| Compound | Theory | Result |
|---|---|---|
| Si0.46875Ge0.53125/Sn on GaAs(001) | ML-HSE06 with spin–orbit coupling | predicted bandgap of Sn 0.36 eV |
| Ga0.8125Al0.1875Sb/Al0.0625Ga0.9375P0.125Sb0.875 heterostructure, pseudomorphic on InP(001) | ML-HSE06 with spin–orbit coupling | predicted bandgap of Al0.0625Ga0.9375P0.125Sb0.875 0.8 eV |
| Ga0.875In0.125Sb/Al0.5In0.5As heterostructure, pseudomorphic on GaAs0.625Sb0.375(001) | ML-HSE06 with spin–orbit coupling | predicted bandgap of In0.5Al0.5As 1.5 eV |
| Ga0.375Al0.625As/Al0.375In0.625P heterostructure, pseudomorphic on In0.5Ga0.5As(110) | ML-HSE06 with spin–orbit coupling | predicted bandgap of In0.625Al0.375P 1.8 eV |
| MgSe0.6875S0.3125/MgSe heterostructure, pseudomorphic on GaAs(110) | ML-HSE06 with spin–orbit coupling | predicted bandgap of MgSe 3.3 eV |
| InSb0.4375P0.5625/AlSb0.5625As0.4375 heterostructure, pseudomorphic on InP(001) | ML-HSE06 with spin–orbit coupling | predicted bandgap of AlAs0.4375Sb0.5625 1.5 eV |
| In0.375Ga0.625As0.75P0.25/CdS0.4375Se0.5625 on AlP0.75Sb0.25(001) | ML-HSE06 with spin–orbit coupling | predicted bandgap of CdS0.4375Se0.5625 1.5 eV |
| Zn0.3125Cd0.125Mg0.5625S0.4375Se0.5625/In0.3125Al0.6875As0.9375Sb0.0625 heterostructure, pseudomorphic on In0.25Al0.75As(001) | ML-HSE06 with spin–orbit coupling | predicted bandgap of In0.3125Al0.6875As0.9375Sb0.0625 1.7 eV |
| Hg0.125Mg0.875S0.9375Te0.0625/InP heterostructure, pseudomorphic on InP(001) | ML-HSE06 with spin–orbit coupling | predicted bandgap of InP 1.4 eV |
| Ga0.3125Al0.6875Sb/GaSb0.875As0.125 heterostructure, pseudomorphic on InP(110) | ML-HSE06 with spin–orbit coupling | predicted bandgap of GaAs0.125Sb0.875 0.62 eV |
| Ga0.125Al0.875Sb/Al0.5In0.5Sb heterostructure, pseudomorphic on In0.375Al0.625Sb(001) | ML-HSE06 with spin–orbit coupling | predicted bandgap of In0.5Al0.5Sb 1.0 eV |
| In0.5Ga0.5As0.25P0.75/Si0.4375Ge0.5625 on Si0.75Ge0.25(001) | ML-HSE06 with spin–orbit coupling | predicted bandgap of Si0.4375Ge0.5625 0.9 eV |
| Ga0.25Al0.75As/Ge heterostructure, pseudomorphic on GaP(001) | ML-HSE06 with spin–orbit coupling | predicted bandgap of Ge 0.62 eV |
| Hg0.3125Zn0.6875Se0.375Te0.625/Hg0.6875Zn0.3125Te on CdS0.5Te0.5(001) | ML-HSE06 with spin–orbit coupling | predicted bandgap of Hg0.6875Zn0.3125Te 0.29 eV |
| Si0.25Ge0.71875Sn0.03125/Mg0.5Zn0.5Se heterostructure, pseudomorphic on Si0.25Ge0.75(001) | ML-HSE06 with spin–orbit coupling | predicted bandgap of Zn0.5Mg0.5Se 2.7 eV |
| In0.0625Al0.6875Ga0.25As/In0.625Al0.25Ga0.125As0.3125P0.6875 heterostructure, pseudomorphic on GaAs(001) | ML-HSE06 with spin–orbit coupling | predicted bandgap of In0.625Al0.25Ga0.125As0.3125P0.6875 1.7 eV |